Estimates for ideal, clean interfaces

Q: What does ML-r²SCAN+rVV10 give for tetragonal Co₂B (211) on a cubic CoSi₂ (110) substrate?
A: The work of separation is 4.42 J/m².

Task: estimate the ML-r²SCAN+rVV10 result for cubic Ta₃Al₂C (110) on a face-centered cubic Pt (110) substrate.
Answer: work of separation 6.16 J/m²